ML-r²SCAN+rVV10 predicts that amorphous silicon aluminum zinc oxide (Al/(Si+Al+Zn) = 0.28, Zn/(Si+Al+Zn) = 0.09) (remark: a learned potential made the glass) has a Young's modulus (Y) of 76 GPa.